Approximate values from a learned model for real and hypothetical materials (not first-principles results)

Calculations on a (11-20) slab of RaCO3 in R3m with ML-r2SCAN yield an ionisation energy of 5.16 eV. Calculations on the (001) surface of Pr2AlO3N in I4mm with ML-r2SCAN+rVV10 (remark: 4f levels left out) yield an ionisation energy of 3.75 eV. With ML-r2SCAN, we obtain for the (11-1) surface of AlTaO4 in P2/c an ionisation energy of 7.54 eV. With ML-r2SCAN, we obtain for a (101) slab of ScMnO2 in P2/c an ionisation energy of 3.30 eV. With ML-r2SCAN+U, we obtain for the (001) surface of Y2TaMn4SbO16 in Immm an ionisation energy of 6.41 eV. Calculations on a (001) slab of RbMg4P3 in P4/mmm with ML-r2SCAN yield an ionisation energy of 2.57 eV. Calculations on a (001) slab of K2CdGeS4 in I-42m with ML-r2SCAN+rVV10 yield an ionisation energy of 4.53 eV. Calculations on a (001) slab of Cs3Hg2Cl2F5 in I4/mmm with ML-r2SCAN yield an ionisation energy of 5.75 eV. Calculations on a (010) slab of AlOF in Pmn2_1 with ML-r2SCAN+U+rVV10 yield an ionisation energy of 8.44 eV. With ML-r2SCAN, we obtain for a (131) slab of MgScTiN3 in C2/m an ionisation energy of 4.12 eV. With ML-r2SCAN+rVV10, we obtain for a (001) slab of K6Rb2BiTe2Pt2I3 in P-1 an ionisation energy of 3.43 eV. Calculations on a (010) slab of LiHgBeAlS4 in Pc with ML-r2SCAN+rVV10 yield an ionisation energy of 6.49 eV. With ML-r2SCAN+U, we obtain for a (0001) slab of KDyMn2O6 in P-31m (remark: 4f levels left out) an ionisation energy of 4.30 eV. Calculations on a (10-1) slab of SiC4N4H10 in P2_1 with ML-r2SCAN yield an ionisation energy of 5.59 eV. Calculations on a (1-10) slab of La2GdWO6Cl3 in P2_1/m with ML-r2SCAN+rVV10 yield an ionisation energy of 6.93 eV. Calculations on a (31-1) slab of PbAl4O7 in C2/c with ML-r2SCAN yield an ionisation energy of 6.47 eV. Calculations on a (01-13) slab of GaAl8N9 in P3m1 with ML-r2SCAN yield an ionisation energy of 5.71 eV. With ML-r2SCAN+rVV10, we obtain for the (001) surface of K3BAs2 in C2/c an ionisation energy of 2.64 eV. With ML-r2SCAN, we obtain for a (100) slab of LaAl3S6 in I422 an ionisation energy of 6.55 eV. With ML-r2SCAN, we obtain for the (102) surface of ZnAl6GeP8 in Cm an ionisation energy of 5.73 eV. Calculations on a (210) slab of CuFeRh4Se8 in F-43m with ML-r2SCAN yield an ionisation energy of 5.23 eV. With ML-r2SCAN+rVV10, we obtain for the (01-12) surface of K3SbTe3Se in R3m an ionisation energy of 4.50 eV. With ML-r2SCAN, we obtain for a (010) slab of Na5Al3F14 in Pba2 an ionisation energy of 8.11 eV. Calculations on a (100) slab of AgGaP2Se6 in Pbca with ML-r2SCAN+rVV10 yield an ionisation energy of 5.70 eV. With ML-r2SCAN+rVV10, we obtain for a (131) slab of ZnAlGeN3 in C222 an ionisation energy of 5.80 eV. With ML-r2SCAN+rVV10, we obtain for a (10-17) slab of Cs4HgS2 in R-3m an ionisation energy of 2.94 eV. Calculations on a (110) slab of BeTe2 in Pna2_1 with ML-r2SCAN yield an ionisation energy of 5.19 eV. Calculations on the (001) surface of YAuSnS3 in Pnma with ML-r2SCAN+rVV10 yield an ionisation energy of 5.23 eV. With ML-r2SCAN, we obtain for a (11-20) slab of ZnAlSbTe in P3m1 an ionisation energy of 5.18 eV. Calculations on a (100) slab of SrCdInCl5 in C2/c with ML-r2SCAN+rVV10 yield an ionisation energy of 6.57 eV. With ML-r2SCAN+rVV10, we obtain for a (10-11) slab of Mg2SnBr6 in P-31m an ionisation energy of 6.60 eV. With ML-r2SCAN+rVV10, we obtain for a (010) slab of In9Sb7Te3 in Cm an ionisation energy of 4.89 eV.